ML-r2SCAN meta-GGA predicts that Sr7TaSi2N9 [Cm] has a universal anisotropy index (5G_V/GR + KV/KR − 6) of 0.5.

ML-r²SCAN+rVV10 gives FeBi2S4 [I-42m] a universal anisotropy index (5G_V/GR + KV/KR − 6) of 2.3.

ML-r2SCAN meta-GGA predicts that Sr2GdPt2RuO8 [P4/mbm] has a universal anisotropy index (5G_V/GR + KV/KR − 6) of 1.2.

ML-r²SCAN+rVV10 predicts that Zn2Ga8AsAu [P2/c] has a universal anisotropy index (5G_V/GR + KV/KR − 6) of 1.9.

ML-r²SCAN+rVV10 gives C2H8Cl3MnN [P2_1/c] a universal anisotropy index (5G_V/GR + KV/KR − 6) of 0.9.

ML-r²SCAN+rVV10 gives Y5TeTa4 [C2/m] a universal anisotropy index (5G_V/GR + KV/KR − 6) of 0.8.

ML-r²SCAN+rVV10 gives ordered SrTe0.5S0.5 [P6_3/mmc] a universal anisotropy index (5G_V/GR + KV/KR − 6) of 0.24.

ML-r2SCAN meta-GGA gives Y16Al4Co3Ag3 [R3] a universal anisotropy index (5G_V/GR + KV/KR − 6) of 0.17.